formula; method; predicted energy gap of the first layer [eV]
InSb/InAlSb (87.5% In) interface on GaSb(001); ML-HSE06 + spin-orbit coupling; 0.14